Machine-learning estimates, not calculations

Within surrogate r2SCAN+rVV10, Pm-3m AuZn(111) on Fd-3m HfW2(100) is found to have a work of separation of 3.96 J/m^2. Within surrogate r2SCAN+rVV10, P6_3/mmc Tl(0001) on top of Fm-3m Tl2PtCl6(111) (remark: this method failed a lab check: work of separation) is found to have a work of separation of 0.57 J/m^2.